Surrogate-model predictions

zinc-blende BAs, interstitial H atom [-1] by ML-predicted HSE06 → long-range migration barrier 1.13 eV
Ga2O3 in C2/m, As_Ga-V_Ga pair [-1], β-phase by ML-estimated HSE06 → migration barrier 3.27 eV
Y3Al5O12 in Ia-3d, As migration by the interstitial mechanism, garnet, charge +1 by estimated r2SCAN → hopping barrier for long-range diffusion 0.77 eV
ZnTe, vanadium diffusing interstitially, charge state 0 by surrogate HSE06 → migration barrier 1.08 eV
CdTe in F-43m, C migration by the vacancy mechanism, zinc-blende, on Cd's site, paired with a vacancy of Cd, charge 0 by ML-predicted r2SCAN → energy barrier for diffusion (excluding formation) 2.21 eV
ZrO2, Pd interstitial in charge state +2, tetragonal by surrogate HSE06 → kinetic barrier to long-range diffusion 2.02 eV
Cu2O, diffusing Sn interstitials carrying total charge +4, cuprite by ML-HSE06 → migration barrier 1.08 eV
SiC in F-43m, Ta interstitial in charge state +2, 3C by ML-HSE06 → hopping barrier for long-range diffusion 1.9 eV
α-Al2O3, interstitial Pd carrying total charge +3 by ML-estimated r2SCAN → migration barrier 3.33 eV
α-quartz SiO2, I_O-V_O pair in the +1 charge state by surrogate r2SCAN → kinetic barrier to long-range diffusion 4.71 eV
CaF2 in Fm-3m, Mo_Ca + V_Ca complex [+2], fluorite-type by ML-predicted r2SCAN → diffusion barrier 2.86 eV
ZnO, interstitial B atom in charge state -1, wurtzite by estimated r2SCAN → migration enthalpy 1.35 eV